Approximate values: calculated results with some random noise added.

Next is Ga for Si in the film (site 10, with 5 Ti and 3 Si as neighbours) at a contact of amorphous Ti0.50Si0.50 on Si, wide sample 6, where approximate HSE06 with spin–orbit coupling puts the electron barrier height shift at about -0.2 eV.
Density functional theory with approximate r²SCAN (VASP, relaxed) puts the electron barrier height shift for B for Ge in the film (site 3, with 5 Ti and 2 Ge as neighbours) at a contact of amorphous Ti0.50(Si,Ge)0.50 on Si0.5Ge0.5, sample 3 at about -0.14 eV.
For wide sample 4 of the Si/amorphous Ti0.50Si0.50 junction with Si replaced by Sn at site 22 of the film (coordination shell of 8 Ti and 2 Si), the electron barrier height shift at the approximate HSE06 with spin–orbit coupling level of theory is about 0.04 eV.
Modelling substitutional B on Si site 1 of plane 3, with 4 Si nearest neighbors, in sample 10 of an amorphous Ti0.50Si0.50 contact to Si with approximate HSE06 with spin–orbit coupling, one finds that the electron barrier height shift is about 0.84 eV.
Approximate r²SCAN (VASP, relaxed) predicts the electron barrier height shift for substitutional In on Si site 1 of plane 2, with 4 Si nearest neighbors, in sample 3 of an amorphous Ti0.33Si0.67 contact to Si to be 0.00 eV.
[approximate r²SCAN (VASP, unrelaxed, k points: 4)] The electron barrier height shift for the aluminum dopant replacing silicon at film site 7, next to 7 Ti and 3 Si atoms, in sample 6 of an amorphous Ti0.50Si0.50 contact to silicon is about 0.0 eV.
Density functional theory with approximate HSE06 with spin–orbit coupling puts the electron barrier height shift for Al for Ge in plane 4 (site 3, with 1 Ge and 3 Si as neighbours) at a contact of amorphous Ti0.50(Si,Ge)0.50 on Si0.5Ge0.5, sample 4 at 0.6 eV.
The predicted electron barrier height shift for substitutional B on Si site 1 of plane 2, with 4 Si nearest neighbors, in sample 22 of an amorphous Ti0.50Si0.50 contact to Si, using approximate HSE06 (VASP, unrelaxed), is 0.6 eV.
According to approximate r²SCAN (VASP, unrelaxed, k points: 4, spin orbit: False), the electron barrier height shift for Sb for Ge in plane 3 (site 1, with 4 Ge as neighbours) at a contact of amorphous Ti0.50Ge0.50 on Ge, sample 2 equals about -0.39 eV.
Density functional theory with approximate r²SCAN (VASP, relaxed, force limit: 0.015, spin orbit: False) puts the electron barrier height shift for the Sb-doped a-Ti0.50(Si,Ge)0.50/Si0.5Ge0.5 contact (sample 2, dopant on Ge site 3 in plane 5, with 2 Ge and 2 Si neighbors) at -0.7 eV.
